Estimated by a model fitted to DFT

P63mc CdSe(11-20) on C2/c PrNbO4(22-1) by ML-r2SCAN+rVV10 -> interface separation energy 0.8 J/m2
fcc Ag(111)/cubic CuI(110) by ML-r2SCAN+rVV10 (remark: this method failed a lab check: work of separation) -> interface separation energy 0.6 J/m2
fcc Ni(111)/hexagonal WC(10-11) by ML-r2SCAN+rVV10 -> interface separation energy 4.5 J/m2
hexagonal LaCu2(10-10)/perovskite KMgH3(110) by ML-r2SCAN+rVV10 (remark: this method failed a lab check: work of separation) -> interface separation energy 1.1 J/m2
rock-salt NdTe(100)/hexagonal LaBr3(11-20) by ML-r2SCAN+rVV10 (remark: this method failed a lab check: work of separation) -> interface separation energy 0.5 J/m2
fcc Cu(100)/hexagonal TaB2(10-11) by ML-r2SCAN+rVV10 -> interface separation energy 2.9 J/m2
Ga(010) on top of Pb-terminated tetragonal perovskite-structured PbTiO3(100) by ML-r2SCAN+rVV10 (remark: this method failed a lab check: a work of adhesion's change between two substrates) -> work of interfacial separation per unit area 0.6 J/m2
orthorhombic Co2Si(100)/fcc Al(111) by ML-r2SCAN+rVV10 -> interface separation energy 4.5 J/m2
hexagonal Cd(0001)/monoclinic Pd5B2(201) by ML-r2SCAN+rVV10 -> interface separation energy 2.4 J/m2
cubic ZrC(100)/tetragonal Sr4P2O(001) by ML-r2SCAN+rVV10 (remark: this method failed a lab check: work of separation) -> interface separation energy 0.8 J/m2
cubic Co2MnSi(111)/cubic InSb(100) by ML-r2SCAN+rVV10 (remark: this method failed a lab check: work of separation) -> interface separation energy 2.6 J/m2
orthorhombic Ti6Ge5(011)/rhombohedral La2GeI2(0001) by ML-r2SCAN+rVV10 (remark: this method failed a lab check: work of separation) -> interface separation energy 0.6 J/m2
orthorhombic Cr3C2(101)/hexagonal Si3N4(11-20) by ML-r2SCAN+rVV10 (remark: this method failed a lab check: work of separation) -> interface separation energy 4.1 J/m2
Pt3Sn(111) on top of FeSi-structured RhSi(110) by ML-r2SCAN+rVV10 (remark: this method has passed no lab check, and failed one on pairs that react) -> work of interfacial separation per unit area 2.9 J/m2
α-B6O(01-12)/rhombohedral Al2O3(11-23) by ML-r2SCAN+rVV10 -> interface separation energy 1.8 J/m2
orthorhombic ScGe2(021)/cubic VH2(110) by ML-r2SCAN+rVV10 -> interface separation energy 2.1 J/m2